{"compound": "monoclinic SnSe2", "space_group": "P21/c", "system": "Se monovacancy (V(Se))", "method": "ML-hybrid DFT (HSE06)", "remark": "further charges may be stable", "transition level below conduction band (0/-1) [eV]": 0.25}
{"compound": "orthorhombic Ru6CrRh5", "space_group": "Immm", "method": "ML-DFT (r2SCAN)", "states at Fermi level [per eV per atom]": 1.00}
{"compound": "trigonal Zr3Rh4BiSr2", "space_group": "P3", "method": "ML-DFT (r2SCAN)", "mean interband ε2 from 800 to 2500 nm": 28.1}
{"compound": "monoclinic Sr2B2In3Sn", "space_group": "Cm", "method": "ML-DFT (r2SCAN)", "permittivity at 633 nm (ε1)": 0.9}
{"compound": "orthorhombic HfCr2CGa", "space_group": "Cmcm", "method": "ML-DFT (r2SCAN)", "rms Fermi velocity [×10⁵ m/s]": 2.61}
{"compound": "Ir2CoCd", "space_group": "P4/mmm", "method": "ML-DFT (r2SCAN)", "spin polarisation of current [%]": 27}
{"compound": "orthorhombic ZnFe6W", "space_group": "Cmmm", "method": "ML-DFT (r2SCAN)", "magnetisation [T]": 1.656}
{"compound": "orthorhombic NiMg2LiO4", "space_group": "Pna21", "method": "ML-r²SCAN+U shifted to the HSE06 gap", "refractive index at long wavelengths": 2.09}
{"compound": "cubic Cd4S3Se", "space_group": "P-43m", "system": "antisite S on the Cd sublattice (S(Cd)), under the most favorable growth conditions for the defect", "method": "ML-r²SCAN+rVV10 with HSE06 band edges", "remark": "further charges may be stable", "formation energy with Fermi level at valence band top (charge 0) [eV]": 2.24}
{"compound": "monoclinic PuCeLi2Se4", "space_group": "P2/m", "method": "ML-r²SCAN shifted to the HSE06 gap", "direct absorption at 589 nm [per μm]": 0.2}
{"compound": "hexagonal Nb2RuBa2CsO9", "space_group": "P63mc", "method": "ML-DFT (r2SCAN)", "Young's modulus [GPa]": 183}
{"compound": "orthorhombic RbH2SF", "space_group": "Cmce", "method": "ML-r²SCAN shifted to the HSE06 gap with spin–orbit coupling", "direct absorption at 589 nm [per μm]": 0.0}
{"compound": "hexagonal AlZnLa3S7", "space_group": "P63", "system": "In dopant on a Zn site (In(Zn))", "method": "ML-hybrid DFT (HSE06)", "remark": "further charges may be stable", "transition level below conduction band (+1/0) [eV]": 0.98}
{"compound": "cubic HfBa4P4", "space_group": "P-43n", "method": "ML-r²SCAN+rVV10", "highest phonon frequency [cm-1]": 357}
{"compound": "orthorhombic Ba31ZnO32", "space_group": "Fmm2", "method": "ML-DFT (r2SCAN)", "volume [Å³/atom]": 21.0}
{"compound": "rhombohedral WV2TiO6", "space_group": "R3", "method": "ML-r²SCAN+U", "transverse sound speed [km/s]": 3.22}